Estimated by a model fitted to DFT

{"compound": "Fm-3m Pd(111) on I4/mcm Ni2B(211)", "method": "ML-r2SCAN+rVV10", "work of separation (WoS) [J/m²]": 4.27}
{"compound": "Ta2N(10-10) [P-31m]/IrGe(001) [Pnma]", "method": "ML-r2SCAN+rVV10", "work of separation (WoS) [J/m²]": 3.77}
{"compound": "Au(001) on Zr-ended orthorhombic perovskite-type SrZrO3(010)", "method": "ML-r2SCAN+rVV10", "remark": "this method failed a lab check: a work of adhesion's change between two substrates", "interfacial cleavage energy [J/m²]": 1}
{"compound": "Fm-3m Pt(111) on Pbcn Mo2C(010)", "method": "ML-r2SCAN+rVV10", "work of separation (WoS) [J/m²]": 4.75}
{"compound": "Ba2Nb5O9(001) [P4/mmm]/V3B4(110) [Immm]", "method": "ML-r2SCAN+rVV10", "work of separation (WoS) [J/m²]": 1.91}
{"compound": "Al(100) [Fm-3m]/P2O5(100) [Pnma]", "method": "ML-r2SCAN+rVV10", "remark": "this method failed a lab check: work of separation", "work of separation (WoS) [J/m²]": 0.29}
{"compound": "MgAg(110) [Pm-3m]/Lu(10-11) [P63/mmc]", "method": "ML-r2SCAN+rVV10", "work of separation (WoS) [J/m²]": 2.22}
{"compound": "Ce(001) on MoO2(100) (tugarinovite structure)", "method": "ML-r2SCAN+rVV10", "remark": "this method has passed no lab check, and failed one on pairs that react", "interfacial cleavage energy [J/m²]": 2.96}
{"compound": "HfO2(001) [P42/nmc]/Cu2ZnGeS4(001) [I-42m]", "method": "ML-r2SCAN+rVV10", "work of separation (WoS) [J/m²]": 0.94}
{"compound": "Ti9Se2(010) [Pbam]/ZrN(100) [Fm-3m]", "method": "ML-r2SCAN+rVV10", "work of separation (WoS) [J/m²]": 1.99}
{"compound": "Pd3Sn(111) [Pm-3m]/LaGaO3(110) [Pnma]", "method": "ML-r2SCAN+rVV10", "remark": "this method failed a lab check: work of separation", "work of separation (WoS) [J/m²]": 0.88}
{"compound": "Nb2GaC(0001) [P63/mmc]/CaS(100) [Fm-3m]", "method": "ML-r2SCAN+rVV10", "remark": "this method failed a lab check: work of separation", "work of separation (WoS) [J/m²]": 1.24}
{"compound": "Ga(010) on fluorite-type BaF2(111)", "method": "ML-r2SCAN+rVV10", "remark": "this method failed a lab check: a work of adhesion's change between two substrates", "interfacial cleavage energy [J/m²]": 0.42}
{"compound": "Pt(001) on rock salt-type TiN(001)", "method": "ML-r2SCAN+rVV10", "remark": "this method has passed no lab check, and failed one on pairs that react", "interfacial cleavage energy [J/m²]": 3.08}
{"compound": "RuAl(100) [Pm-3m]/CrSi2(10-10) [P6222]", "method": "ML-r2SCAN+rVV10", "remark": "this method failed a lab check: work of separation", "work of separation (WoS) [J/m²]": 6.12}
{"compound": "Au(001) on Mo-ended CuAl2-type Mo2B(001)", "method": "ML-r2SCAN+rVV10", "remark": "this method has passed no lab check, and failed one on pairs that react", "interfacial cleavage energy [J/m²]": 3.8}
{"compound": "SrCaSi(001) [Pnma]/MgTe(11-20) [P63mc]", "method": "ML-r2SCAN+rVV10", "work of separation (WoS) [J/m²]": 0.83}
{"compound": "ScB12(100) [Fm-3m]/Cu(100) [Fm-3m]", "method": "ML-r2SCAN+rVV10", "work of separation (WoS) [J/m²]": 3.48}
{"compound": "TbAsO4(100) [I41/amd]/CaSO4(001) [Cmcm]", "method": "ML-r2SCAN+rVV10", "work of separation (WoS) [J/m²]": 0.91}
{"compound": "Pd3Te2(110) [Cmcm]/NaErS2(0001) [R-3m]", "method": "ML-r2SCAN+rVV10", "remark": "this method failed a lab check: work of separation", "work of separation (WoS) [J/m²]": 0.69}
{"compound": "MnPd(101) [P4/mmm]/PtSi(011) [Pnma]", "method": "ML-r2SCAN+rVV10", "work of separation (WoS) [J/m²]": 2.78}
{"compound": "V3B4(001) [Immm]/SnF4(001) [I4/mmm]", "method": "ML-r2SCAN+rVV10", "remark": "this method failed a lab check: work of separation", "work of separation (WoS) [J/m²]": 1.63}
{"compound": "ZrO2(001) [P42/nmc]/AgTaF6(001) [P42/mcm]", "method": "ML-r2SCAN+rVV10", "work of separation (WoS) [J/m²]": 0.74}
{"compound": "Fm-3m NiSi2(110) on F-43m InSb(110)", "method": "ML-r2SCAN+rVV10", "remark": "this method failed a lab check: work of separation", "work of separation (WoS) [J/m²]": 0.86}